Approximate values from a learned model.

At the ML-r2SCAN+rVV10 level, the P4/mmm TiAl(001)/Cmc2_1 MoP2(111) interface (remark: this method failed a lab check) shows a work of separation of 4.57 J m⁻².

At the ML-r2SCAN+rVV10 level, the R-3c AlF3(11-20)/P6_3/mmc MoSe2(0001) interface (remark: this method failed a lab check) shows a work of separation of 0.18 J m⁻².

According to ML-r2SCAN+rVV10, the I-42d ZnSnP2(100)/Fd-3m LuIr2(110) interface (remark: this method failed a lab check) has a work of separation of 3.20 J m⁻².

According to ML-r2SCAN+rVV10, the R-3m Cs2O(0001)/Pa-3 MgSe2(100) interface (remark: this method failed a lab check) has a work of separation of 0.40 J m⁻².

At the ML-r2SCAN+rVV10 level, the F-43m YNiBi(100)/Pnma BaCu2Se2(101) interface (remark: this method failed a lab check) shows a work of separation of 1.53 J m⁻².

At the ML-r2SCAN+rVV10 level, the Cmcm Sr3Sn2O7(100)/I4/mmm Sr2PtO4(001) interface, coincidence cell 2 (remark: this method failed a lab check) shows a work of separation of 1.33 J m⁻².

According to ML-r2SCAN+rVV10, R-3m ScAlCO(01-12) on P21/c LaTaO4(100) (remark: this method failed a lab check) has a work of separation of 1.23 J m⁻².

At the ML-r2SCAN+rVV10 level, the Im-3m Li(110)/P6_3mc BeO(11-20) interface (remark: this method failed a lab check) shows a work of separation of 0.64 J m⁻².

At the ML-r2SCAN+rVV10 level, P-3m1 Ag2F(10-10) on Pca21 ZrO2(100) (remark: this method failed a lab check) shows a work of separation of 1.44 J m⁻².

According to ML-r2SCAN+rVV10, the P2_1/m PbTi3O7(001)/P2_13 FeSi(100) interface (remark: this method failed a lab check) has a work of separation of 1.62 J m⁻².

According to ML-r2SCAN+rVV10, the F-43m AlSb(111)B/P3_121 BiPO4(0001) interface (remark: this method failed a lab check) has a work of separation of 1.54 J m⁻².

According to ML-r2SCAN+rVV10, the Ima2 Sr2In2O5(100)/I4/mcm Ni2B(101) interface (remark: this method failed a lab check) has a work of separation of 2.67 J m⁻².

At the ML-r2SCAN+rVV10 level, the I4/mmm TiAl3(001)/P4_2/mnm SnO2(110) interface, coincidence cell 2 (remark: this method failed a lab check) shows a work of separation of 2.59 J m⁻².

At the ML-r2SCAN+rVV10 level, the Fm-3m Cs2ZrCl6(100)/R-3c LaAlO3(01-12) interface (remark: this method failed a lab check) shows a work of separation of 0.50 J m⁻².

According to ML-r2SCAN+rVV10, the P2/c Lu2WO6(100)/R-3m CdCl2(0001) interface (remark: this method failed a lab check) has a work of separation of 0.35 J m⁻².

According to ML-r2SCAN+rVV10, the P-4m2 AlInAs2(112) [zincblende (110)]/P4_2/mnm TaO2(100) interface (remark: this method failed a lab check) has a work of separation of 0.96 J m⁻².

At the ML-r2SCAN+rVV10 level, the Pm-3n V3Ge(100)/F-43m ZnS(110) interface (remark: this method failed a lab check) shows a work of separation of 2.13 J m⁻².

At the ML-r2SCAN+rVV10 level, the R-3m CdCl2(0001)/Fm-3m TiN(100) interface (remark: this method failed a lab check) shows a work of separation of 0.51 J m⁻².

According to ML-r2SCAN+rVV10, the Pnma TiSi(210)/Pmc2_1 AlInN2(010) [wurtzite (10-10)] interface (remark: this method failed a lab check) has a work of separation of 2.27 J m⁻².

According to ML-r2SCAN+rVV10, Pm-3m BaZrO3(100) on P63/mmc PtSn(10-10) (remark: this method failed a lab check) has a work of separation of 0.92 J m⁻².

According to ML-r2SCAN+rVV10, the Pmmn Cu3Al(001)/I4_1md TaP(103) interface (remark: this method failed a lab check) has a work of separation of 2.41 J m⁻².

At the ML-r2SCAN+rVV10 level, the Pnma Li3PO4(100)/Fm-3m Cu(111) interface, coincidence cell 2 (remark: this method failed a lab check) shows a work of separation of 0.74 J m⁻².

At the ML-r2SCAN+rVV10 level, the I-4 ZnAl2Se4(100)/R-3m Ba3V2O8(0001) interface (remark: this method failed a lab check) shows a work of separation of 0.17 J m⁻².

According to ML-r2SCAN+rVV10, Fm-3m NbN(100) on Fm-3m LaSe(100) (remark: this method failed a lab check) has a work of separation of 1.23 J m⁻².